Surrogate-model predictions

crystal; system; functional; remark; result
4H-SiC; complex of Ga at a Si site and Re on the Si site; ML-HSE06; shallow levels aren't counted; transition level above valence band (+1/0) 1.33 eV
wurtzite AlN; nearest-neighbour pair of In substituting for Al and the Mn_Al substitutional defect; ML-predicted HSE06; shallow levels aren't counted; +2/+1 ionization level above the VBM 0.66 eV
silicon; Be on Si's site next to Pd on Si's site; ML-estimated HSE06; shallow levels aren't counted; transition level above valence band (0/-1) 0.77 eV